These calculated values have been blurred a little, so none is exact.

With approximate DFT-HSE06, the E_bind (energy cost of separating the pair) for neutral defects for B on Si's site next to Bi on Si's site in diamond cubic Si (Fd-3m) is 1.77 eV.
Method: approximate DFT-r2SCAN; property: upper-bound estimate of the three-dimensional migration energy barrier; structure: diffusion of interstitial germanium in BeO (P63mc, wurtzite, q=0); value: about 1.26 eV.
When interstitial F next to interstitial F in CaF2 (Fm-3m) is treated with approximate DFT-r2SCAN, the (+1/0) CTL above the VBM is 0.03 eV.
Next is monoclinic Pt6Si5(001) on top of cubic LaMg(110), where approximate r2SCAN+rVV10 puts the ideal work of separation at about 3.13 J m⁻².
Q: What is the approximate DFT-HSE06 E_bind (energy cost of separating the pair) for neutral defects for the C_N–Be_B complex in zincblende BN? A: 3.0 eV.
Note on the O_i–C_Si complex in low quartz (SiO2): E_bind (energy cost of separating the pair) for neutral defects with approximate DFT-HSE06 is about 1.3 eV.
The short answer is that the approximate DFT-r2SCAN minimum computed energy of the pair at 5.45 Å relative to the pair at its shortest separation (total charge 0) for the V_Si–Sn_Si complex in Si is 1.16 eV.
With exchange and correlation described by approximate HSE06 with spin–orbit coupling, the electron barrier from Si0.9375Sn0.0625 into Si0.78125Ge0.21875 for Si1−xSnx (x = 0.0625)/Si1−xGex (x = 0.21875), pseudomorphic on Si0.75Ge0.25(110) is about 0.1 eV.
The approximate DFT-HSE06 number for the E_bind (energy cost of separating the pair) for Ge_Si^0 + S_O^+1 ⇌ (Ge_Si–S_O)^+1 of the S_O–Ge_Si complex in α-quartz SiO2 (P3221) is 0.1 eV.
Next is the Sn_C–S_C complex in C (Fd-3m) (remark: S_C–Sn_C(-1) has rearranged away from the named sites; the host may rearrange around S_C–Sn_C(-1); S_C–Sn_C(-1) may not be converged; S_C–Sn_C(-2) has rearranged away from the named sites; the host may rearrange around S_C–Sn_C(-2); S_C–Sn_C(-2) may not be converged), where approximate DFT-r2SCAN puts the (-1/-2) CTL above the VBM at about 4.5 eV.
Evaluating the E_bind (energy cost of separating the pair) for neutral defects for the Zn_Ga–Te_P complex in GaP with approximate DFT-HSE06 gives 2.42 eV.
The ideal work of separation that approximate r2SCAN+rVV10 assigns to P63/mmc Er(10-10) on I41/amd HfSiO4(101) (remark: this method failed a lab check: work of separation) is about 2.44 J m⁻².
Here the impurity segregation energy (interface minus bulk GaAs) for carbon substituted for arsenic at the interface of AlAs grown on GaAs(001) (areal density 1.56 × 10¹⁴ cm⁻²) is given by approximate DFT-r2SCAN as -0.5 eV.
In this work, the electron barrier from Na3As into CaO for Fm-3m CaO(100) on P63/mmc Na3As(0001) at the approximate r2SCAN+rVV10 with HSE06 band edges level is 2.6 eV.
Q: What is the approximate r2SCAN+rVV10 with HSE06 band edges electron barrier from BN into CuScO2 for a hexagonal CuScO2(10-10)/hexagonal BN(0001) stack? A: about -0.32 eV.
The approximate DFT-HSE06 prediction for the (0/-1) CTL above the VBM of the Sr_Hf–C_O complex in ordered Hf0.5Zr0.5O2 (Pc, chemically ordered alloy) is about 3.39 eV.
